Surrogate-model predictions

anti-bixbyite Mg3P2(100)/tetragonal BiOI(001) interface
functional: ML-predicted r²SCAN+rVV10
ideal work of separation: 0.31 J m-2

cubic Y2Ti2O7(100)/tetragonal Y2Ge2O7(001) interface
functional: ML-predicted r²SCAN+rVV10
ideal work of separation: 1.68 J m-2

C2/c SnNb2O6(100) on Pnma LaRhO3(110)
functional: ML-predicted r²SCAN+rVV10
ideal work of separation: 1.55 J m-2

cubic TbHg(111)/tetragonal MnIr(101) interface
functional: ML-predicted r²SCAN+rVV10
ideal work of separation: 3.35 J m-2

P42/mnm CoGa3(001) on P4/mmm TiAlN2(001) [rock salt (100)]
functional: ML-predicted r²SCAN+rVV10
ideal work of separation: 2.43 J m-2

P-6m2 TaN(10-10) on P63/mmc InGaO3(11-20)
functional: ML-predicted r²SCAN+rVV10
remark: this method failed a lab check: work of separation
ideal work of separation: 1.18 J m-2

antiperovskite Ti3AlN(100)/cubic Mo3Si(110) interface
functional: ML-predicted r²SCAN+rVV10
ideal work of separation: 3.93 J m-2

hexagonal NbN(10-10)/orthorhombic W2C(101) interface
functional: ML-predicted r²SCAN+rVV10
ideal work of separation: 3.65 J m-2

monoclinic Pd7Se2(001)/orthorhombic GeSe(001) interface
functional: ML-predicted r²SCAN+rVV10
remark: this method failed a lab check: work of separation
ideal work of separation: 1.4 J m-2

V-ended A15-structured V3Si(111)–Li(110) interface
functional: ML-predicted r²SCAN+rVV10
remark: this method has passed no lab check, and failed one on pairs that react
ideal work of separation: 2.14 J m-2

rhombohedral KDyS2(10-14)/rock-salt KH(110) interface
functional: ML-predicted r²SCAN+rVV10
ideal work of separation: 0.56 J m-2

orthorhombic Cu2GeTe3(101)/fcc Rh(111) interface
functional: ML-predicted r²SCAN+rVV10
ideal work of separation: 2.45 J m-2

rhombohedral InF3(01-12)/tetragonal Zr3GeO8(101) interface
functional: ML-predicted r²SCAN+rVV10
ideal work of separation: 1.59 J m-2

hexagonal CrSb(0001)/1T'-MoTe2(001) interface
functional: ML-predicted r²SCAN+rVV10
ideal work of separation: 1.02 J m-2

C15 YNi2(100)/cubic TiC(100) interface
functional: ML-predicted r²SCAN+rVV10
ideal work of separation: 2.93 J m-2

cubic Pd3Sn(111)/trigonal CaZn2As2(0001) interface
functional: ML-predicted r²SCAN+rVV10
remark: this method failed a lab check: work of separation
ideal work of separation: 1.45 J m-2